Surrogate-model predictions

| formula | symmetry | case | theory | Eb (Au_{Si}⁻¹ + vanadium_{Si}⁰ ⇌ (Au_{Si}-vanadium_{Si})⁻¹, positive = bound) [eV] |
|---|---|---|---|---|
| 4H-SiC | P63mc | Au on Si's site next to vanadium (V, which isn't a vacancy) on Si's site | ML-HSE06 | 0.74 |